Properties predicted by machine learning for possibly hypothetical materials (not calculations)

With ML-r2SCAN+rVV10, we obtain for CsHg3Cd3PbAs3S12 (R3) (temperature: 300) a directionally averaged lattice thermal conductivity κl at 300 K for a monoisotopic composition (Peierls–Boltzmann equation, r2SCAN) of 0.34 W/m-K.